Values estimated by a neural network for materials that may not exist (not first-principles results).

## amorphous Ni–Mo–N (26 at.% Ni, 19 at.% Mo and 55 at.% N)
ML-DFT (r2SCAN) results
remark: a learned potential made the glass
average atomic coordination: 7

## amorphous Sr–C (24 at.% Sr and 76 at.% C, 2.338 g/cc)
ML-r2SCAN+rVV10 results
remark: a learned potential made the glass; the potential biases the coordination
average atomic coordination: 5

## amorphous In–Ge–Sb–Se (25 at.% In, 21 at.% Ge, 17 at.% Sb and 37 at.% Se)
ML-r2SCAN+rVV10 results
remark: a learned potential made the glass
average atomic coordination: 3

## amorphous Ge42As12Se46
ML-r2SCAN+rVV10 results
remark: a learned potential made the glass
average atomic coordination: 3

## amorphous C66Ca26O8 at 2.307 g/cm³
ML-r2SCAN+rVV10 results
remark: a learned potential made the glass; the potential biases the coordination
average atomic coordination: 5

## amorphous SiBN (atomic ratio Si:B:N = 75:9:16, 2.183 g/cc)
ML-r2SCAN+rVV10 results
remark: a learned potential made the glass; the potential biases the coordination
average atomic coordination: 4

## amorphous Ga–Ge–Te–S (49 at.% Ga, 13 at.% Ge, 32 at.% Te and 6 at.% S)
ML-r2SCAN+rVV10 results
remark: a learned potential made the glass
average atomic coordination: 4

## amorphous Si29As8Se63
ML-r2SCAN+rVV10 results
remark: a learned potential made the glass
average atomic coordination: 3

## amorphous Si3Te81S16
ML-r2SCAN+rVV10 results
remark: a learned potential made the glass
average atomic coordination: 2

## amorphous As–Sb–Te (50 at.% As, 21 at.% Sb and 29 at.% Te)
ML-r2SCAN+rVV10 results
remark: a learned potential made the glass
average atomic coordination: 3

## amorphous Fe56P14Zr30
ML-DFT (r2SCAN) results
remark: a learned potential made the glass
average atomic coordination: 12

## amorphous Ge37Sb6Se57
ML-r2SCAN+rVV10 results
remark: a learned potential made the glass
average atomic coordination: 3

## amorphous Ge–As–Te–Se (22 at.% Ge, 6 at.% As, 44 at.% Te and 28 at.% Se)
ML-r2SCAN+rVV10 results
remark: a learned potential made the glass
average atomic coordination: 3

## amorphous Co77Ti12W11
ML-DFT (r2SCAN) results
remark: a learned potential made the glass
average atomic coordination: 13

## amorphous Ge–Sb–Te (10 at.% Ge, 29 at.% Sb and 61 at.% Te)
ML-r2SCAN+rVV10 results
remark: a learned potential made the glass
average atomic coordination: 3

## amorphous Co–Fe–Y–Si (61 at.% Co, 21 at.% Fe, 14 at.% Y and 4 at.% Si)
ML-DFT (r2SCAN) results
remark: a learned potential made the glass
average atomic coordination: 12

## amorphous Si0.747N0.253:H (25 at.% H, 1.798 g/cc)
ML-r2SCAN+rVV10 results
remark: a learned potential made the glass; the potential biases the coordination
average atomic coordination: 4

## amorphous Fe–Ni–Si–B (64 at.% Fe, 7 at.% Ni, 19 at.% Si and 10 at.% B)
ML-DFT (r2SCAN) results
remark: a learned potential made the glass
average atomic coordination: 12

## amorphous Sb65Ge19Se13Te3
ML-r2SCAN+rVV10 results
remark: a learned potential made the glass
average atomic coordination: 3

## amorphous Ba–C–N–H (62 at.% Ba, 4 at.% C, 30 at.% N and 4 at.% H, 2.353 g/cc)
ML-r2SCAN+rVV10 results
remark: a learned potential made the glass; the potential biases the coordination
average atomic coordination: 6

## amorphous Si0.266C0.734:H (21 at.% H, 1.864 g/cc)
ML-r2SCAN+rVV10 results
remark: a learned potential made the glass; the potential biases the coordination
average atomic coordination: 3

## amorphous Si–Te–S (12 at.% Si, 60 at.% Te and 28 at.% S)
ML-r2SCAN+rVV10 results
remark: a learned potential made the glass
average atomic coordination: 2

## amorphous B–C–N (21 at.% B, 64 at.% C and 15 at.% N, 2.510 g/cc)
ML-r2SCAN+rVV10 results
remark: a learned potential made the glass; the potential biases the coordination
average atomic coordination: 3

## amorphous Sb–Te (36 at.% Sb and 64 at.% Te)
ML-r2SCAN+rVV10 results
remark: a learned potential made the glass
average atomic coordination: 3